Surrogate-model predictions

compound & method & work of separation [J m⁻²] \\
\hline
W2C(101) covered by PdTe(10-11) & estimated r2SCAN+rVV10 & 3.05 \\